## CrPSeS3 (C2/m), temp. 300 K
ML-r2SCAN+rVV10 results
heat-capacity-weighted anharmonic phonon linewidth as a percentage of frequency: 0.8

## InSnSbO6 (P4_2nm), temp. 300 K
ML-r2SCAN+U results
heat-capacity-weighted anharmonic phonon linewidth as a percentage of frequency: 0.9

## Y2Nb2MoO10 (Cmcm), temp. 300 K
ML-DFT-r2SCAN results
heat-capacity-weighted anharmonic phonon linewidth as a percentage of frequency: 2.7

## CsFeSi2O6 (P1), at 300 K
ML-r2SCAN+U results
heat-capacity-weighted anharmonic phonon linewidth as a percentage of frequency: 3.6

## Ca2Mn3O8 (C2/m), temp. 300 K
ML-r2SCAN+U results
heat-capacity-weighted anharmonic phonon linewidth as a percentage of frequency: 0.9

## LaSbO4 (Pc), at 300 K
ML-DFT-r2SCAN results
heat-capacity-weighted anharmonic phonon linewidth as a percentage of frequency: 2.6

## CaInAsO (P6_3mc), temp. 300 K
ML-DFT-r2SCAN results
heat-capacity-weighted anharmonic phonon linewidth as a percentage of frequency: 2.4

## AgSc3As2S2 (P-4m2), temp. 300 K
ML-r2SCAN+rVV10 results
heat-capacity-weighted anharmonic phonon linewidth as a percentage of frequency: 2.8

## AgYO2 (R-3m), at 300 K
ML-DFT-r2SCAN results
heat-capacity-weighted anharmonic phonon linewidth as a percentage of frequency: 2.0

## AgIrTeO6 (P-1), temp. 300 K
ML-DFT-r2SCAN results
heat-capacity-weighted anharmonic phonon linewidth as a percentage of frequency: 1.5

## Al8As7Sb (F-43m), at 300 K
ML-r2SCAN+rVV10 results
heat-capacity-weighted anharmonic phonon linewidth as a percentage of frequency: 0.3

## Ba2ZnSbP (P2_1/m), temp. 300 K
ML-r2SCAN+rVV10 results
heat-capacity-weighted anharmonic phonon linewidth as a percentage of frequency: 1.7

## HfSe2S (Pm), at 300 K
ML-r2SCAN+rVV10 results
heat-capacity-weighted anharmonic phonon linewidth as a percentage of frequency: 1.7

## Rb2ClF (P2_1), temp. 300 K
ML-DFT-r2SCAN results
heat-capacity-weighted anharmonic phonon linewidth as a percentage of frequency: 6.4

## Pb5ZrMn4O15 (I-4m2), temp. 300 K
ML-DFT-r2SCAN results
heat-capacity-weighted anharmonic phonon linewidth as a percentage of frequency: 5.2

## Na4AlInSe6 (R-3c), temp. 300 K
ML-r2SCAN+rVV10 results
heat-capacity-weighted anharmonic phonon linewidth as a percentage of frequency: 5.1